Machine-learning estimates, not calculations

1. Si-I, nearest-neighbor pair of a Si interstitial and a N_Si substitution: ML-predicted HSE06 pair binding energy at total charge -1 3.81 eV
2. wurtzite AlN (P63mc), nearest-neighbor pair of an Al vacancy and substitutional Si on the N sublattice: ML-estimated HSE06 binding energy of the pair in charge state +2 7.24 eV
3. monoclinic HfO2, first-neighbour pair formed by a single Si atom replacing Hf and the Li-on-Hf substitution: ML-predicted HSE06 binding energy (positive if they attract) (Fermi level at mid-gap) 1.01 eV
4. hexagonal BN, C on B's site next to Y on B's site: ML-HSE06 association energy for C_B(+1) + Y_B(+1) → C_B–Y_B(+2) 0.16 eV
5. α-Al2O3, B_Al-Li_Al complex: ML-estimated HSE06 binding energy, neutral complex from neutral partners 1.11 eV
6. monoclinic ZrO2, O interstitial beside Be at a Zr site: ML-HSE06 binding energy in the neutral charge state 1.8 eV
7. InGaZnO4 (P2/m), vacancy on the O site beside Sn substituting for Zn, an ordered alloy: surrogate HSE06 binding energy for all-neutral constituents 1.07 eV
8. rhombohedral LaAlO3, Si in place of one La atom beside Mg substituting for Al: estimated HSE06 E_B (neutral) 5 eV
9. 4H-SiC, Al on C's site next to B on Si's site: ML-estimated HSE06 stabilization energy of the pair in Al_C(-1) + B_Si(-1) → Al_C–B_Si(-2) 0.12 eV
10. α-quartz SiO2 (P3221), nearest-neighbor pair of a Cu_i interstitial and a vacant Si site: estimated HSE06 fixed-charge binding energy (q = -3) 5.4 eV